At the ML-r²SCAN+rVV10 level, tetragonal WSi2 (101) covered by cubic YSe (100) (remark: this method failed a lab check) shows an ideal work of separation (W_sep) of 1.9 J/m2.